# Learned estimates of DFT results for materials that may not exist (not simulated directly)

[ML-HSE06] SnSr2O4 in P2: electronic permittivity = 3.50
[ML-r²SCAN] Mg5Ni2Al in Immm: plasma frequency = 5.34 eV
[ML-HSE06] Cs4Cu3Si4Ni3 in P-1: estimated band gap = 0.00 eV
[ML-r²SCAN] Ca5Rh2Pb2O13 in Pna21, at 300 K: isotopically pure lattice thermal conductivity = 2.28 W/(m K)
[ML-r²SCAN+rVV10 with HSE06 band edges] ZnTiO3(10−14)/TiAl(101) interface: electron barrier = 0.94 eV
[ML-r²SCAN] amorphous Al2O3-Sc2O3-SiO2 (37.4 mol% SiO2 and 22 mol% Sc2O3, balance Al2O3) (remark: a learned potential made the glass): formation energy = -3.22 eV/atom
[ML-r²SCAN] amorphous Mg0.42Pb0.32Zr0.26O0.84N0.28 (remark: a learned potential made the glass): static dielectric constant = 19.9
[ML-HSE06] BaPr6O4N4 in C2/c (remark: 4f levels left out): estimated band gap = 1.65 eV
[ML-r²SCAN+rVV10] amorphous La2O3-Ga2O3-WO3-SiO2 (24.6 mol% WO3, 21.5 mol% SiO2 and 12.3 mol% Ga2O3, balance La2O3) (remark: a learned potential made the glass): formation energy = -3.16 eV/atom
[ML-r²SCAN+rVV10] orthorhombic YSi(001) deposited on orthorhombic SiS2(110) (remark: this method failed a lab check): work of separation = 0.43 J/m²
[ML-r²SCAN+rVV10] amorphous Al2O3-B2O3-SiO2 (20.4 mol% B2O3 and 5.8 mol% SiO2, balance Al2O3) (remark: a learned potential made the glass): density = 2.92 g/cm³
[ML-r²SCAN+rVV10 with HSE06 band edges] YF3(001)/Sb(0001) interface: electron barrier = 4.66 eV
[ML-r²SCAN] NaIn3AsPbAu13 in Cm: energy of formation = -0.13 eV/atom
[ML-r²SCAN+rVV10] NiSnS2 in P21/c, Ni and Sn on each other's sites, charge: 0: energy to exchange two nearby atoms = 2.39 eV
[ML-r²SCAN+rVV10 with HSE06 band edges] hexagonal Dy(10-10) contact to tetragonal PrSF(001) (remark: this method failed a lab check; 4f levels left out): electron barrier = -0.37 eV
[an ML model of a dielectric-dependent hybrid with spin–orbit coupling] La0.5Bi0.5Ga0.5In0.5O3/SrSnO3 on Sr0.5Pb0.5SnO3(001) (remark: this method failed a lab check): hole barrier from the first layer into the second = 1.23 eV
[ML-r²SCAN] Bi2TcSc6 in P-62m, (21-30) surface plane: surface energy = 1.01 J/m2
[ML-RPBE] CaCuSi in P-6m2, (21-31) surface: adsorption energy of CO by RPBE = -0.86 eV
[ML-r²SCAN+rVV10] amorphous SiO2-Al2O3-Y2O3 (28.4 mol% Al2O3 and 6.8 mol% Y2O3, balance SiO2) (remark: a learned potential made the glass): density = 2.88 g/cm³
[ML-r²SCAN+U] MnFeSi2Se6 in C2/c, at 300 K: isotopically pure lattice thermal conductivity = 1.81 W/(m K)
[ML-r²SCAN with HSE06's shift] amorphous Ta88Ge12 oxide (remark: a learned potential made the glass; this method failed a lab check): estimated Tauc gap = 4.73 eV
[ML-HSE06 on a learned potential's paths] SrKP3O9 in P-6c2, diffusion of interstitial potassium, ion charge: 1, path: the easiest: migration barrier = 1.04 eV
[ML-HSE06 with spin–orbit coupling] In0.375Ga0.625As–Al0.0625Ga0.9375As0.75Sb0.25 heterointerface on InP(001) (remark: this method failed a lab check): electron barrier from the first layer into the second = 0.31 eV
[ML-r²SCAN+rVV10] W2ZnRb4O6F6 in R-3m, (0001) surface plane: ionization energy = 5.89 eV